crystalline N3Zn on a HfO2 substrate by ML-r2SCAN (remark: a learned potential made the glass) → work of separation W_sep without relaxation 1.71 J m⁻²
amorphous tantalum silicon oxynitride (Si/(Ta+Si) = 0.4, N/(N+O) = 0.39) by ML-r2SCAN (remark: a learned potential made the glass) → form. energy -2.09 eV atom⁻¹
GaP/In0.4375Al0.125Ga0.4375As heterojunction on GaAs(001) by ML-HSE06 with spin–orbit coupling (remark: this method failed a lab check) → conduction band discontinuity ΔEc (positive if higher in the second layer) -0.23 eV
Y3Ru2Ge (yttrium ruthenium germanide) (F-43m) by ML-r2SCAN → G 32.1 GPa
W (tungsten), dilute Pd solute by ML-r2SCAN → solution energy relative to the elemental solute 1.48 eV
Sr-Rh-Zn compound SrRhZn3 (P4/nmm) by ML-r²SCAN+rVV10 → bulk modulus B0 67 GPa
ordered Rb2Se0.5Te0.5 (P4/mmm) by ML-r²SCAN+rVV10 → hole eff. mass 6.6 m_0
ScFeSi2 (scandium iron silicide) (Pbam), neutral Si monovacancy (V_{Si}), Si-rich by ML-r2SCAN → E_f 2.05 eV
Pb0.5Ba0.5HfO3/LaScO3 heterojunction on YScO3(001) by an ML model of a dielectric-dependent hybrid with spin–orbit coupling (remark: this method failed a lab check) → conduction band discontinuity ΔEc (positive if higher in the second layer) 1.86 eV
amorphous lanthanum germanium aluminum oxynitride (Ge/(La+Ge+Al) = 0.44, Al/(La+Ge+Al) = 0.11, N/(N+O) = 0.4) by an ML model of a learned potential → mass per unit volume 5.20 g/cm3
Ca3Mg2Cu2Ge4 (calcium magnesium copper germanide) (P-3m1) by ML-r2SCAN (remark: without LO-TO splitting) → highest phonon wavenumber at q = 0 (without LO–TO splitting) 282 cm⁻¹
HfO2 (hafnium oxide) (P21/c), Al substituting for Hf (Al_{Hf}) by ML-HSE06 (remark: further charges may be stable) → acceptor ionization energy (1-/0) 0.87 eV
Ba7Sb4O21 (R-3c), at 300 K by ML-r2SCAN → lattice thermal conductivity κ_pure of isotopically pure material 1.17 W/m·K
C20H40N4P2 (P-1) by ML-r²SCAN+rVV10 → hole eff. mass 7.6 m_0
Ca2PtO4 (Pbca) by ML-r2SCAN → G 50 GPa
a-Si0.44Al0.41Y0.15O1.72 by an ML model of a learned potential → mass per unit volume 2.92 g/cm3
Zr3SnO8 (zirconium tin oxide) (P21) by ML-r2SCAN → ε_elec from r2SCAN 4.59
Hf2SnP (P63/mmc), (10-10) surface by ML-r2SCAN → surface energy γ 1.20 J m⁻²
TiAlInCdN4 (Pc), Sb substituting for Ti (Sb_{Ti}) by an ML model of the study of a defect (r²SCAN, against HSE06's band edges) (remark: further charges may be stable) → defect formation energy E_f (EF at midgap, most favorable chemical potentials) 0.75 eV
In2AsP(001) with a Zr3Au overlayer by ML-r²SCAN with HSE06 band edges (remark: this method failed a lab check) → n-type Schottky barrier -0.13 eV
Cd(O2)I2 (C2/m) by ML-r²SCAN+rVV10 → electron effective mass m* 1.21 m_0
Pd(001) on CdF2(111) (fluorite structure) by ML-r²SCAN+rVV10 with HSE06 band edges → n-type Schottky barrier 0.91 eV
Ni0.74Al0.16Si0.1 metallic glass by ML-r2SCAN (remark: a learned potential made the glass; the modulus is about 15% above a fully relaxed glass's) → modulus of elasticity 127 GPa
Mo-Fe-Pt compound MoFe5Pt6 (Immm), (121) surface plane by ML-r2SCAN → surface energy γ 2.11 J m⁻²